triclinic Rb4Sb2O7 [P-1], Sb-site vacancy (VSb) by ML-r²SCAN with HSE06 band edges (remark: further charges may be stable) → (+1/0) donor level below the conduction band 2.53 eV
tetragonal In4Zn2CaSr [P4mm] by ML-r2SCAN → speed of sound (transverse waves) 2.04 km s⁻¹
PbSbTeSeI [R-3m] by ML-r²SCAN+rVV10 → transverse contraction ratio 0.261
tetragonal Ga2Ni3Nb [P4/mmm] by ML-r2SCAN → Fermi velocity vF (rms) 4.95 ×10⁵ m/s
Pr2Fe2Cd [C2/m] by ML-r2SCAN → spectral position of the reflectivity minimum 516 nm
Cu2CdGeTe4(001) (I-42m)/Cu2ZnGeTe4(001) (I-4) heterointerface by ML-r²SCAN+rVV10 with HSE06 band edges → CBO (film relative to the substrate) -0.07 eV
triclinic BeTeO3 [P-1] by ML-r2SCAN → energy separation between the two highest valence bands 0.160 eV
monoclinic C6H6N2O2 [P2_1/c] by ML-HSE06 → estimated band gap including spin-orbit coupling 2.57 eV
orthorhombic ZnLaCsTe3 [Cmcm], absolute temperature 300 K by ML-r²SCAN+rVV10 → coherence contribution to lattice thermal conductivity in percent 9.1
triclinic FeMnNaO4 [P-1] by ML-r²SCAN+U → vibrational free energy F_vib at T = 298 K 47 meV atom⁻¹
tetragonal Ga2Zr2La [P4/nmm] by ML-r2SCAN → ρλ figure of merit along the worst transport axis 44.6 ×10⁻¹⁶ Ω m²
monoclinic Fe2ZrO6 [Cm] by ML-r²SCAN+U → longitudinal acoustic velocity 6.64 km s⁻¹
tetragonal O2MgAu3Zn4 [P-4m2] by ML-r2SCAN → absorption cross section per unit volume of a small sphere in water from 700 to 1350 nm 5.27 μm²/μm³
Ba4Au3Ge [P63/mmc] by ML-r2SCAN → elastic modulus 32.3 GPa
tetragonal CuCa2Tl2O6 [I4/mmm] by ML-r2SCAN → stiffness matrix element C12 92 GPa
monoclinic V2Be3O6F4 [P2_1/m] by ML-r2SCAN → vibrational free energy F_vib at T = 200 K 80.1 meV atom⁻¹